crystal & space group & theory & result \\
\hline
Ca5Mg5Zn8N2 & R3, #146 & ML-r²SCAN & 11 component of the elastic stiffness tensor in Voigt notation 87 GPa \\
DyNbO4 & I41/a & ML-r²SCAN shifted to the HSE06 gap & photon energy at which the direct absorption coefficient reaches 10 μm⁻¹ 5.88 eV \\